Surrogate-model predictions

Compound, Symmetry, Case, Functional, Remark, Result
cubic CaF2, -, complex of a niobium atom occupying a calcium site and a H_i interstitial, ML-predicted HSE06, -, "energy lowering upon pairing, Nb_Ca(+1) + H_i(0) → Nb_Ca–H_i(+1) 1.42 eV"
ZnTe, F-43m, "interstitial He atom in charge state 0, zinc-blende", ML-predicted HSE06, -, migration barrier 0.57 eV
2H-AlN, -, interstitial H adjacent to the Sr-on-Al substitution, surrogate HSE06, -, binding energy (positive if they attract) (Sr_Al(-1) + H_i(+1) → Sr_Al–H_i(0)) 1.68 eV
"hafnon, HfSiO4", -, nearest-neighbour pair of a single Hf vacancy and W at a site normally held by Si, ML-estimated HSE06, shallow levels aren't counted, transition level below conduction band (-2/-3) 2.29 eV
monoclinic HfO2, P21/c, single H interstitial and the Na_i defect side by side, surrogate HSE06, -, stabilization energy of the pair in H_i(-1) + Na_i(+1) → H_i–Na_i(0) 0.54 eV
4H-SiC, P63mc, nearest-neighbor pair of a Ni_C substitution and Ge on the Si site, surrogate HSE06, -, association energy for Ge_Si(0) + Ni_C(+2) → Ge_Si–Ni_C(+2) 0.25 eV
wurtzite ZnO, P63mc, Sn on Zn's site next to interstitial Li, ML-predicted HSE06, -, binding energy (positive if they attract) (between neutral defects) 0.06 eV
bulk 2H-WS2, -, complex of one H atom in an interstitial position and one Lu atom in place of a host W atom at nearest-neighbour separation, surrogate HSE06, -, neutral complex dissociation energy 1.96 eV
tetragonal SrTiO3, -, complex of a phosphorus atom occupying a strontium site and tungsten replacing a strontium atom, estimated HSE06, -, binding energy (positive if they attract) (P_Sr(0) + W_Sr(+1) → P_Sr–W_Sr(+1)) 0.88 eV
cuprite (Cu2O), -, Al on Cu's site next to P on O's site, ML-predicted HSE06, -, binding energy when E_F lies at the valence band's top 0.52 eV
monoclinic ZrO2, -, La_Zr-Co_i complex, ML-predicted HSE06, shallow levels aren't counted, ε(+2/+1) above the valence band maximum 1.42 eV
alpha-quartz SiO2, P3221, N-on-O substitution neighboring vanadium at an interstitial site, estimated HSE06 hybrid DFT, shallow levels aren't counted, transition level above valence band (0/-1) 7.03 eV